Surrogate-model predictions

- α-Al2O3, single N atom replacing O paired with Cd at a site normally held by Al at nearest-neighbour distance: ML-predicted HSE06 (remark: shallow levels aren't counted) ε(-1/-2) above the valence band maximum 3.84 eV